Machine-learning estimates, not calculations

When a tetragonal MoSi2(001)/cubic LiGa(111) junction is calculated with ML-predicted r²SCAN+rVV10, the interface separation energy is 1.76 J/m^2. We ran ML-predicted r²SCAN+rVV10 on Fm-3m ZrO2(111) on R-3m GeSb2Te4(0001) and found that its interface separation energy is 0.33 J/m^2. We ran ML-predicted r²SCAN+rVV10 on P63mc GaN(10-10) on R-3m RbSmO2(10-14) and found that its interface separation energy is 1 J/m^2. When a cubic Li(100)/tetragonal FePd(101) junction is calculated with ML-predicted r²SCAN+rVV10, the interface separation energy is 2.3 J/m^2. When Tl(0001) on top of rhenium diboride-type ReB2(11−20) is calculated with ML-predicted r²SCAN+rVV10 (remark: this method has passed no lab check, and failed one on pairs that react), the work of interfacial separation per unit area is 1.99 J/m^2. We ran ML-predicted r²SCAN+rVV10 on a tetragonal ZrAl3(001)/monoclinic CuAl(10-1) junction and found that its interface separation energy is 2.66 J/m^2. When a rhombohedral Y2C(0001)/cubic NdTe(100) junction is calculated with ML-predicted r²SCAN+rVV10, the interface separation energy is 1.36 J/m^2. We ran ML-predicted r²SCAN+rVV10 on Pbcn Mo2C(111) on P-421m BaS3(001) (remark: this method failed a lab check: work of separation) and found that its interface separation energy is 2.56 J/m^2. We ran ML-predicted r²SCAN+rVV10 on a trigonal ZrTe2(0001)/tetragonal Ba2ZnN2(101) junction (remark: this method failed a lab check: work of separation) and found that its interface separation energy is 0.59 J/m^2. We ran ML-predicted r²SCAN+rVV10 on a cubic ZrW2(100)/hexagonal Tb(10-10) junction and found that its interface separation energy is 3.65 J/m^2. We ran ML-predicted r²SCAN+rVV10 on Cr(110) on top of FeB-type HfSi(210) (remark: this method has passed no lab check, and failed one on pairs that react) and found that its work of interfacial separation per unit area is 3.67 J/m^2. We ran ML-predicted r²SCAN+rVV10 on a cubic LaS(100)/cubic Fe(110) junction and found that its interface separation energy is 1.32 J/m^2. When a cubic MnSe(100)/cubic Si(100) junction is calculated with ML-predicted r²SCAN+rVV10, the interface separation energy is 1.37 J/m^2. We ran ML-predicted r²SCAN+rVV10 on P6/mmm NbAu2(10-10) on P21/c La2SiO5(010) (remark: this method failed a lab check: work of separation) and found that its interface separation energy is 1.75 J/m^2. When P-3m1 Co2AlSi2(0001) on P6/mmm LaZn5(10-10) is calculated with ML-predicted r²SCAN+rVV10, the interface separation energy is 2.66 J/m^2. When a cubic ErAs(100)/trigonal CaI2(0001) junction is calculated with ML-predicted r²SCAN+rVV10 (remark: this method failed a lab check: work of separation), the interface separation energy is 0.27 J/m^2. We ran ML-predicted r²SCAN+rVV10 on P63/mcm Hf5Si3(10-10) on Fm-3m Pd(100) and found that its interface separation energy is 5.25 J/m^2. When P4/mbm V3B2(100) on P21/c Co2Al9(101) is calculated with ML-predicted r²SCAN+rVV10, the interface separation energy is 4.22 J/m^2. We ran ML-predicted r²SCAN+rVV10 on a tetragonal Nb3Si(100)/orthorhombic Pd7Se4(100) junction and found that its interface separation energy is 4.19 J/m^2. We ran ML-predicted r²SCAN+rVV10 on a cubic Ca(111)/tetragonal YPO4(100) junction (remark: this method failed a lab check: work of separation) and found that its interface separation energy is 1.12 J/m^2. We ran ML-predicted r²SCAN+rVV10 on C2/c BiVO4(010) on P63mc AlN(10-10) and found that its interface separation energy is 2.1 J/m^2. When a tetragonal SnO2(101)/tetragonal ScPO4(110) junction is calculated with ML-predicted r²SCAN+rVV10, the interface separation energy is 1.38 J/m^2. We ran ML-predicted r²SCAN+rVV10 on P63/mmc Mg(10-10) on 6H SiC(0001)B (remark: this method failed a lab check: work of separation) and found that its interface separation energy is 3 J/m^2. When CoAl(110) on top of fluorite-type SrF2(110) is calculated with ML-predicted r²SCAN+rVV10 (remark: this method failed a lab check: a work of adhesion's change between two substrates), the work of interfacial separation per unit area is 0.46 J/m^2.